Neural-network predictions for known or invented materials (not calculations)

the MnCo₅ (0001) surface [P6̄2m] was studied in an ML model of the study of adsorption in HSE06 (starting from r²SCAN+rVV10's structures), where its C adsorption energy (HSE06) equals 2.07 eV.

Within ML-RPBE, the La₄Ru₂Ag (011̄2) surface [P3̄m1] is found to have a RPBE ΔE_ads(*H) of -0.63 eV.

the Pt₃Mg₂ (1 3 0) surface [Cmcm] was studied in an ML model of the study of adsorption in HSE06+D4 (starting from r²SCAN's structures), where its HSE06-D4 E_ad of S equals -1.97 eV.

The (001) surface of Ba4Nb3O10 [I4/mmm] was studied in an ML model of the study of adsorption in HSE06 (starting from r²SCAN+rVV10's structures), where its CO adsorption energy (HSE06) equals -0.53 eV.

Within ML-RPBE, the LiSc₁₅C₈ (112̄0) surface [P3m1] is found to have a RPBE ΔE_ads(*Cl) of -3.16 eV.

Within an ML model of the study of adsorption in HSE06+D4 (starting from r²SCAN's structures), the Be₃As (1 0 0) surface [I4̄2d] is found to have a HSE06-D4 E_ad of O of -2.13 eV.

the MnNi₂SnSe₂ (011̄3) surface [P3̄m1] was studied in ML-RPBE, where its adsorption energy of CH₃ calculated with the RPBE functional equals 0.98 eV.

The (111) surface of LaGe3 [Cmm2] was studied in an ML model of the study of adsorption in HSE06+D4 (starting from r²SCAN+rVV10's structures), where its HSE06-D4 adsorption energy of CO equals -0.67 eV.

the CaMg₅Au₆ (1 1 0) surface [P2/m] was studied in ML-r²SCAN, where its r²SCAN ΔE_ads(N) equals 0.63 eV.

the C₆H₁₀O₃ (0001) surface [P3̄1m] was studied in an ML model of the study of adsorption in HSE06 (starting from r²SCAN's structures), where its F adsorption energy (HSE06) equals 1.82 eV.

Within ML-RPBE, the (110) surface of CaMn2Co5 [Cmcm] is found to have an adsorption energy of CH₃ calculated with the RPBE functional of 0.43 eV.

the TmTi₂Ge₂ (1 0 3) surface [I4/mmm] was studied in ML-RPBE, where its adsorption energy of OH calculated with the RPBE functional equals -1.82 eV.